Properties predicted by machine learning for real and hypothetical materials (not calculations)

ML-DFT (r2SCAN) run on Ag2ZnAl3 in #123 finished: compression modulus = 97 GPa